Estimates, from a fitted model

Columns: ML-estimated band-gap energy [electronvolts]; ML-estimated volume per atom [Å³]; ML-estimated tensile modulus [GPa]; ML-estimated thermal conductivity [W/mK]
Ga2Ba3Sb4 0.63, 34.6, 51, 1.11
BeNa2H4 5.62, 11.30, 40.8, 4.47
Ba0.94GdSr0.06CuSe3 1.97, 25.8, 66, 1.09
Zn0.04Cd0.96Te 1.52, 33.0, 38.7, 3.36
Ga0.26In0.74As0.84Sb0.16 0.42, 27.5, 74, 4.96
Zr0.06Zn2Mo0.94SeO7 4.25, 14.02, 55, 1.60
As2O2.85S0.15 3.67, 16.13, 36.2, 1.85
Rb3Bi1.8Sb0.2Cl9 (space group P-3m1) 2.91, 32.0, 19.9, 0.361
InCuSe1.1S0.9 1.18, 22.8, 64, 3.90
Tl0.08TePb0.92 0.31, 33.3, 58, 1.32
Ga0.95Si0.05S 2.64, 21.7, 54, 6.5
Sn3MgRb2S8 2.45, 27.5, 33.4, 0.91
Li0.8Zn0.2Ge1.7Ga0.3N3 3.56, 11.38, 210, 12.9
Tl0.8Cd0.048Fe1.552Se2 0.63, 23.5, 33.1, 1.33
TbCl2.4Br0.6 5.42, 26.0, 37.6, 0.84
TbNbO3.6S0.4 2.88, 13.60, 157, 2.24
GdAl3Bi4O12 3.73, 13.08, 137, 1.57
Fe0.97Sb1.99As0.008Yb0.012S4 0.89, 21.9, 45.5, 1.38
Ba0.95Sn0.05Ag2GeTe4 0.93, 31.4, 33.1, 0.492
SrNdInO4 4.35, 14.59, 154, 2.46
GaAs0.96Sb0.04 1.26, 22.9, 109, 19.9
CuIn2AgS4 1.54, 22.6, 56, 2.06
tellurium(IV) bromide 2.41, 35.4, 14.6, 0.54
AgLaBaTe3 1.66, 33.6, 47.6, 0.84